Estimated by a model fitted to DFT

{"compound": "film of SrZnO2(001) on K2SnCl6(111)", "method": "surrogate r2SCAN+rVV10", "W_sep [J/m2]": 0.74}
{"compound": "film of HfW2(111) on W2C(010)", "method": "surrogate r2SCAN+rVV10", "W_sep [J/m2]": 5.84}
{"compound": "film of K2SO4(100) on CrCl3(0001)", "method": "surrogate r2SCAN+rVV10", "W_sep [J/m2]": 0.2}
{"compound": "film of Zn(0001) on Sr3V2O8(0001)", "method": "surrogate r2SCAN+rVV10", "remark": "this method failed a lab check: work of separation", "W_sep [J/m2]": 0.51}
{"compound": "Co(0001) on ZrO2(110) (polar orthorhombic hafnia structure)", "method": "surrogate r2SCAN+rVV10", "remark": "this method failed a lab check: a work of adhesion's change between two substrates", "W_sep [J/m2]": 1.71}
{"compound": "film of Ni3Si(110) on Ti6O(0001)", "method": "surrogate r2SCAN+rVV10", "W_sep [J/m2]": 5.4}
{"compound": "film of ScRh3(100) on IrO2(110)", "method": "surrogate r2SCAN+rVV10", "W_sep [J/m2]": 3.89}
{"compound": "film of TmIn3(111) on Cu2SnTe3(101)", "method": "surrogate r2SCAN+rVV10", "W_sep [J/m2]": 1.04}
{"compound": "film of Ti(10-11) on ScB12(110)", "method": "surrogate r2SCAN+rVV10", "W_sep [J/m2]": 5.72}
{"compound": "film of ZnF2(110) on Rb2CaH4(001)", "method": "surrogate r2SCAN+rVV10", "W_sep [J/m2]": 0.39}
{"compound": "film of InBi(102) on trigonal GeO2(10-10)", "method": "surrogate r2SCAN+rVV10", "remark": "this method failed a lab check: work of separation", "W_sep [J/m2]": 1.57}
{"compound": "film of ScB2(10-11) on SrGa4(103)", "method": "surrogate r2SCAN+rVV10", "W_sep [J/m2]": 1.83}
{"compound": "PbWO4(101) with a Cd(0001) overlayer", "method": "surrogate r2SCAN+rVV10", "remark": "this method failed a lab check: a work of adhesion's change between two substrates", "W_sep [J/m2]": 0.43}
{"compound": "film of MgB2(10-10) on tetragonal HfO2(100)", "method": "surrogate r2SCAN+rVV10", "remark": "this method failed a lab check: work of separation", "W_sep [J/m2]": 2.32}
{"compound": "film of LuS(100) on PbClF(001)", "method": "surrogate r2SCAN+rVV10", "remark": "this method failed a lab check: work of separation", "W_sep [J/m2]": 0.61}
{"compound": "I4/mmm K2HgO2(001) on Fm-3m LiF(100)", "method": "surrogate r2SCAN+rVV10", "W_sep [J/m2]": 0.26}
{"compound": "B2O3(01−11) with a Rh(001) overlayer", "method": "surrogate r2SCAN+rVV10", "remark": "this method failed a lab check: a work of adhesion's change between two substrates", "W_sep [J/m2]": 0.55}
{"compound": "film of PaAs2(001) on RbErS2(10-11)", "method": "surrogate r2SCAN+rVV10", "remark": "this method failed a lab check: work of separation", "W_sep [J/m2]": 0.56}
{"compound": "film of YGe(001) on ZrMo2(110)", "method": "surrogate r2SCAN+rVV10", "W_sep [J/m2]": 2.87}
{"compound": "film of LaPd3(100) on Nb(110)", "method": "surrogate r2SCAN+rVV10", "W_sep [J/m2]": 4.28}
{"compound": "Fm-3m Cu(110) on P4/mmm K2PdCl4(100)", "method": "surrogate r2SCAN+rVV10", "remark": "this method failed a lab check: work of separation", "W_sep [J/m2]": 0.75}
{"compound": "P-62m Pt2Ge(10-10) on P6222 NbSi2(10-10)", "method": "surrogate r2SCAN+rVV10", "W_sep [J/m2]": 3.79}
{"compound": "I4/mmm NbGa3(101) on Fm-3m TbN(100)", "method": "surrogate r2SCAN+rVV10", "remark": "this method failed a lab check: work of separation", "W_sep [J/m2]": 1.86}
{"compound": "Pm-3m TbHg(110) on Fm-3m DyH2(110)", "method": "surrogate r2SCAN+rVV10", "W_sep [J/m2]": 1.75}